Machine-learning estimates, not calculations

formula  symmetry  case  functional  remark  result
4H-SiC  P63mc  Bi on C's site next to interstitial F  ML-predicted DFT-HSE06  shallow levels aren't counted  (0/2-) level's depth below the conduction band minimum 0.1 eV
2H-MoS2  -  lanthanum on the molybdenum site paired with niobium on the molybdenum site  ML-DFT-HSE06  -  E_bind (La_Mo[0] + Nb_Mo[-] → (La_Mo–Nb_Mo)[-], positive = bound) 0.12 eV
HfO2  Pca21, No. 29  sodium on the hafnium site paired with an oxygen vacancy  ML-predicted DFT-HSE06  shallow levels aren't counted  (3-/5-) level's depth below the conduction band minimum 0.31 eV
h-BN  P63/mmc  Re on B's site next to interstitial H  ML-estimated DFT-HSE06  -  E_bind (Re_B[0] + H_i[+] → (Re_B–H_i)[+], positive = bound) 3.33 eV
GaInO4Zn  P2/m, No. 10  zirconium on the zinc site paired with a zinc vacancy, ordered alloy structure  surrogate DFT-HSE06  -  E_bind (Zr_Zn[2+] + V_Zn[-] → (Zr_Zn–V_Zn)[+], positive = bound) 1.32 eV
theta-Al2O3  C2/m, No. 12  beryllium on the aluminum site paired with antimony on the aluminum site  ML-DFT-HSE06  shallow levels aren't counted  (2+/+) level's depth below the conduction band minimum 6.55 eV
AlN  -  niobium on the aluminum site paired with hydrogen in an interstitial position  surrogate DFT-HSE06  -  E_bind (Nb_Al[+] + H_i[-] → (Nb_Al–H_i)[0], positive = bound) 1.55 eV
baddeleyite (O2Zr)  -  gallium on the zirconium site paired with tungsten on the zirconium site  ML-DFT-HSE06  shallow levels aren't counted  (2-/3-) level relative to the valence band maximum 5.18 eV
Si  -  chromium hopping between interstitial positions, neutral  ML-estimated DFT-r2SCAN  -  migration barrier 0.95 eV
tetragonal GeO2  -  potassium on the germanium site paired with scandium on the germanium site  ML-estimated DFT-HSE06  -  E_bind (K_Ge[0] + Sc_Ge[-] → (K_Ge–Sc_Ge)[-], positive = bound) 0.71 eV
zinc-blende GaAs  F-43m  C on As's site next to interstitial Cr  ML-estimated DFT-HSE06  -  E_bind (C_As[-] + Cr_i[+] → (C_As–Cr_i)[0], positive = bound) 0.53 eV
HfZrO4  Pc  Ba on Hf's site next to Ga on Hf's site, an ordered alloy  ML-estimated DFT-HSE06  -  E_bind (Ba_Hf[0] + Ga_Hf[0] → (Ba_Hf–Ga_Hf)[0], positive = bound) 1.39 eV